Surrogate-model predictions

Q: What does surrogate r2SCAN+rVV10 give for Ta₅Si₃(101)/cubic ZrO₂(111) (remark: this method failed a lab check: work of separation)?
A: The ideal work of separation (W_sep) is 1.75 J m-2.

Task: estimate the surrogate r2SCAN+rVV10 result for Zr₃Si(100)/ZrH₂(101).
Answer: ideal work of separation (W_sep) 2.61 J m-2